Approximate values from a learned model for possibly hypothetical materials (not first-principles results)

a-Hf₂₄Ti₇.₃Zr₂O₆₆.₇ / ML-DFT-r2SCAN (remark: a learned potential made the glass) / static dielectric constant: 21.3
a-Nb₁₅.₇P₁₂.₉O₇₁.₄ / ML-DFT-r2SCAN (remark: a learned potential made the glass) / static dielectric constant: 13.8
a-Y₁₇.₂Hf₁₃.₄Al₆.₇O₆₂.₇ / ML-DFT-r2SCAN (remark: a learned potential made the glass) / static dielectric constant: 17.4
a-Hf₁₄.₃Ta₇.₃La₇Si₄.₇O₆₆.₇ / ML-DFT-r2SCAN (remark: a learned potential made the glass) / static dielectric constant: 17.4